Estimates for ideal, clean interfaces

We ran ML-estimated r²SCAN+rVV10 on an antifluorite K2Te (111)/rhombohedral Ba3Nb2O8 (0001) junction and found that its work of separation is 0.75 J/m².
When a cubic TmAu (100)/bcc Li (111) junction is calculated with ML-estimated r²SCAN+rVV10, the work of separation is 2.02 J/m².